Surrogate-model predictions

rhombohedral MnTiO₃ (0001)/hexagonal Li₃As (101̄0) stack by ML-estimated r²SCAN+rVV10 → work of interfacial separation 1.24 J m⁻²
cubic RbCaF₃ (100)/orthorhombic GeAsSe (001) stack by ML-estimated r²SCAN+rVV10 → work of interfacial separation 0.24 J m⁻²
C15 HfMo₂ (100)/A15 Nb₃Au (100) stack by ML-estimated r²SCAN+rVV10 → work of interfacial separation 5.65 J m⁻²
Ni(111) on Ni2B(112) (CuAl2 structure) by ML-estimated r²SCAN+rVV10 (remark: this method has passed no lab check, and failed one on pairs that react) → work of separation (WoS) 4.22 J m⁻²